Surrogate-model predictions

Calculations on B at a site normally held by Si adjacent to Be at a site normally held by Si in 3C-SiC with ML-HSE06 (remark: shallow levels aren't counted) yield a E(-1/-2) − E_VBM of 1.18 eV.
Calculations on In in place of one Ca atom next to Zr at a Ca site in CaF2 in Fm-3m with surrogate HSE06 (remark: shallow levels aren't counted) yield a -1/-2 charge-state transition energy above the VBM of 9.33 eV.
With ML-HSE06, we obtain for Ta on Hf's site next to W on Hf's site in monoclinic HfO2 in P21/c (remark: shallow levels aren't counted) a transition level above valence band (+2/+1) of 3.28 eV.
Calculations on Ga on O's site next to Y on Ti's site in anatase TiO2 with ML-predicted HSE06 (remark: shallow levels aren't counted) yield a transition level above valence band (+4/+2) of 2.34 eV.
Calculations on I on O's site next to Zr on Ga's site in β-Ga2O3 with estimated HSE06 (remark: shallow levels aren't counted) yield a transition level above valence band (+3/+2) of 0.39 eV.
Calculations on a Cl atom occupying an O site next to interstitial N in α-Al2O3 with estimated HSE06 (remark: shallow levels aren't counted) yield a transition level above valence band (+3/+2) of 1.09 eV.
With ML-HSE06, we obtain for a Na interstitial beside substitutional C on the O sublattice in cubic Sc2O3 (remark: shallow levels aren't counted) a +3/+1 ionization level above the VBM of 2.7 eV.
Calculations on the nearest-neighbour pair of Zn at a site normally held by Si and Cl at an interstitial site in diamond cubic Si in Fd-3m with ML-estimated HSE06 (remark: shallow levels aren't counted) yield a +1/0 level relative to the VBM of 0.2 eV.
With ML-estimated HSE06, we obtain for N at a site normally held by Se immediately neighbouring a single Sn atom replacing W in 2H-WSe2 (remark: shallow levels aren't counted) a transition level above valence band (0/-1) of 0.11 eV.
With ML-HSE06, we obtain for sulfur on the oxygen site beside a La_Ge substitution in tetragonal GeO2 (remark: shallow levels aren't counted) a transition level above valence band (+5/+3) of 0.56 eV.
Calculations on a Ge_Zn substitution paired with a K interstitial in crystalline InGaZnO4, with Ga and Zn ordered in rows with estimated HSE06 (remark: shallow levels aren't counted) yield a thermodynamic charge transition level (+3/+1) from the valence band of 2.93 eV.
With ML-estimated HSE06, we obtain for the Be-on-Ga substitution and Cu on the Ga sublattice side by side in wurtzite GaN (remark: shallow levels aren't counted) a transition level above valence band (+1/0) of 0.09 eV.
With ML-HSE06, we obtain for the nearest-neighbour pair of the Se-on-C substitution and one Ag atom in place of a host C atom in diamond (C) (remark: shallow levels aren't counted) a +1/0 level, VBM-referenced of 2.07 eV.
With ML-HSE06, we obtain for a Be interstitial beside Ti substituting for Zr in monoclinic ZrO2 (remark: shallow levels aren't counted) a 0/-1 level relative to the VBM of 4.66 eV.
With ML-predicted HSE06, we obtain for C on B's site next to interstitial Li in h-BN in P63/mmc (remark: shallow levels aren't counted) a 0/-1 charge-state transition energy above the VBM of 5.23 eV.
With ML-predicted HSE06, we obtain for Te on the As sublattice as a nearest neighbour of K occupying one Al site in zinc-blende AlAs in F-43m (remark: shallow levels aren't counted) a transition level above valence band (+1/0) of 0.55 eV.
With ML-predicted HSE06, we obtain for a nearest-neighbor pair of an O vacancy and substitutional Sc on the Si sublattice in zircon, ZrSiO4 (remark: shallow levels aren't counted) a +2/+1 thermodynamic level (from VBM) of 0.3 eV.
With ML-HSE06, we obtain for the Sn_Ge-Ta_Si complex in zinc-blende SiGe (an ordered alloy) (remark: shallow levels aren't counted) a location of ε(+1/0) above the valence band edge of 0.75 eV.
Calculations on substitutional Sc on the Ti site and a single Ge atom replacing Sr side by side in tetragonal SrTiO3 in I4/mcm with ML-estimated HSE06 (remark: shallow levels aren't counted) yield a +1/-1 level relative to the VBM of 2.35 eV.
With ML-estimated HSE06, we obtain for Be substituting for Sn next to an extra, interstitial C atom in rutile SnO2 (remark: shallow levels aren't counted) a +2/0 level, VBM-referenced of 2.62 eV.